compound & symmetry & system & method & result \\
\hline
rhombohedral LiAl2Mo3O8 (lithium aluminum molybdenum oxide) & R-3m, rhombohedral & - & ML-r2SCAN+U & bulk modulus 174 GPa \\
triclinic Co4ZnMgBa2F16 & P-1, triclinic & at 300 K & ML-r2SCAN+U & median group velocity of heat-carrying phonons 2.18 km s⁻¹ \\